orthorhombic Ga₂PtMg (space group Cmcm) was studied in ML-r2SCAN, where its abs. cross section per particle volume (small sphere in water, 400–700 nm) equals 17.7 μm²/μm³.

orthorhombic RhNiBa₂Ge₄ (space group Amm2) was studied in ML-r2SCAN, where its bulk-to-shear modulus ratio equals 2.28.